# Neural-network predictions for real and hypothetical materials (not first-principles results)

[ML-HSE06] monoclinic Li4MnSi2S7 in Cc: estimated bandgap = 4.03 eV
[ML-HSE06] monoclinic barium nitride in C2/m: estimated bandgap = 0.89 eV
[ML-HSE06] TlRu(AsO4)2 in R-3: estimated bandgap = 1.99 eV
[an ML model of an optimally tuned hybrid with spin-orbit coupling] triclinic Li3Ag(SeO4)2·2H2O in P1: estimated bandgap = 6.33 eV